Properties predicted by machine learning for real and hypothetical materials.

orthorhombic PtSi(011)/monoclinic HfO2(10-1) | ML-r2SCAN+rVV10 with HSE06 band edges (remark: this method failed a lab check) | Schottky barrier height for electrons: 1.76 eV
orthorhombic Ni2Ge(001)/monoclinic Y2SiO5(11-1) | ML-r2SCAN+rVV10 with HSE06 band edges (remark: this method failed a lab check) | Schottky barrier height for electrons: 2.57 eV
P63/mmc AuSn(0001) on Fdd2 Au2O3(010) | ML-r2SCAN+rVV10 with HSE06 band edges (remark: this method failed a lab check) | Schottky barrier height for electrons: 1.26 eV
Pnma TiSi(001) on I-42m Cu2ZnSiTe4(001), fit 2 | ML-r2SCAN+rVV10 with HSE06 band edges (remark: this method failed a lab check) | Schottky barrier height for electrons: 0.39 eV
rock-salt NdTe(100)/cubic GaAs(110) | ML-r2SCAN+rVV10 with HSE06 band edges (remark: this method failed a lab check; 4f levels left out) | Schottky barrier height for electrons: 0.71 eV
trigonal Ta2C(01-11)/cubic ScN(100) | ML-r2SCAN+rVV10 with HSE06 band edges (remark: this method failed a lab check) | Schottky barrier height for electrons: -0.08 eV
Pm-3m MgAg(100) on P212121 BaSiO3(001) | ML-r2SCAN+rVV10 with HSE06 band edges (remark: this method failed a lab check) | Schottky barrier height for electrons: 1.17 eV
hexagonal ScB2(10-11)/orthorhombic BiF3(010) | ML-r2SCAN+rVV10 with HSE06 band edges (remark: this method failed a lab check) | Schottky barrier height for electrons: 1.41 eV
tetragonal V5Si3(100)/orthorhombic Si2CN4(100) | ML-r2SCAN+rVV10 with HSE06 band edges (remark: this method failed a lab check) | Schottky barrier height for electrons: 2.84 eV
cubic LaSb(100)/zircon-type ZrSiO4(110) | ML-r2SCAN+rVV10 with HSE06 band edges (remark: this method failed a lab check) | Schottky barrier height for electrons: 1.27 eV
cubic VH2(110)/monoclinic TiS3(001) | ML-r2SCAN+rVV10 with HSE06 band edges (remark: this method failed a lab check) | Schottky barrier height for electrons: 0.24 eV
rhombohedral Sb(0001)/orthorhombic Si2CN4(100) | ML-r2SCAN+rVV10 with HSE06 band edges (remark: this method failed a lab check) | Schottky barrier height for electrons: 3.21 eV
L12 ScRh3(110)/tetragonal Sr3Ti2O7(001), fit 2 | ML-r2SCAN+rVV10 with HSE06 band edges (remark: this method failed a lab check) | Schottky barrier height for electrons: 0.26 eV
orthorhombic PdGe(011)/β-Lu2Si2O7(110) | ML-r2SCAN+rVV10 with HSE06 band edges (remark: this method failed a lab check) | Schottky barrier height for electrons: 2.38 eV
P63/mmc La(0001) on F-43m ScPtSb(110) | ML-r2SCAN+rVV10 with HSE06 band edges (remark: this method failed a lab check) | Schottky barrier height for electrons: 0.77 eV
Pm-3m AuZn(110) on F-43m ZnS(110) | ML-r2SCAN+rVV10 with HSE06 band edges (remark: this method failed a lab check) | Schottky barrier height for electrons: 1.57 eV
fcc Au(100)/tetragonal Ba4As2O(001) | ML-r2SCAN+rVV10 with HSE06 band edges (remark: this method failed a lab check) | Schottky barrier height for electrons: 0.47 eV
orthorhombic HfSi2(010)/trigonal BaZnO2(10-10) | ML-r2SCAN+rVV10 with HSE06 band edges (remark: this method failed a lab check) | Schottky barrier height for electrons: 0.86 eV
cubic ZrC(100)/hexagonal CdS(0001)A | ML-r2SCAN+rVV10 with HSE06 band edges (remark: this method failed a lab check) | Schottky barrier height for electrons: 0.74 eV
P4/mmm CoPt(001) on R3m MoS2(0001) | ML-r2SCAN+rVV10 with HSE06 band edges (remark: this method failed a lab check) | Schottky barrier height for electrons: 0.61 eV
Fm-3m Ir(111) on P21/m TiS3(001) | ML-r2SCAN+rVV10 with HSE06 band edges (remark: this method failed a lab check) | Schottky barrier height for electrons: 0.19 eV
TaN(10-10) [P-62m]/rhombohedral NdAlO3(01-12) | ML-r2SCAN+rVV10 with HSE06 band edges (remark: this method failed a lab check; 4f levels left out) | Schottky barrier height for electrons: 2.22 eV
tetragonal TiAl(101)/orthorhombic BiInO3(100), fit 3 | ML-r2SCAN+rVV10 with HSE06 band edges (remark: this method failed a lab check) | Schottky barrier height for electrons: 1.45 eV
hexagonal Hf(10-10)/orthorhombic YFeO3(110) | ML-r2SCAN+rVV10 with HSE06 band edges (remark: this method failed a lab check) | Schottky barrier height for electrons: 0.75 eV
cubic Co2MnSi(111)/monoclinic SrNb2O6(011) | ML-r2SCAN+rVV10 with HSE06 band edges (remark: this method failed a lab check) | Schottky barrier height for electrons: 0.60 eV
Im-3m Cr(111) on I4/mmm Bi2O2Te(103) | ML-r2SCAN+rVV10 with HSE06 band edges (remark: this method failed a lab check) | Schottky barrier height for electrons: -0.48 eV
I4/mcm CuAl2(101) on P21/m PbTi3O7(100) | ML-r2SCAN+rVV10 with HSE06 band edges (remark: this method failed a lab check) | Schottky barrier height for electrons: 0.59 eV
cubic TiN(100)/orthorhombic ZnSiN2(010) | ML-r2SCAN+rVV10 with HSE06 band edges (remark: this method failed a lab check) | Schottky barrier height for electrons: 2.16 eV
orthorhombic PdSi(011)/rhombohedral NaRhO2(10-14) | ML-r2SCAN+rVV10 with HSE06 band edges (remark: this method failed a lab check) | Schottky barrier height for electrons: 1.71 eV
Pbcn Mo2C(010) on I4/mmm Sr2TiO4(001) | ML-r2SCAN+rVV10 with HSE06 band edges (remark: this method failed a lab check) | Schottky barrier height for electrons: -0.02 eV
cubic Fe(100)/cubic C(111) | ML-r2SCAN+rVV10 with HSE06 band edges (remark: this method failed a lab check) | Schottky barrier height for electrons: 4.27 eV
MAX-phase Ti2AlN(0001)/trigonal BaZnO2(10-10) | ML-r2SCAN+rVV10 with HSE06 band edges (remark: this method failed a lab check) | Schottky barrier height for electrons: 0.76 eV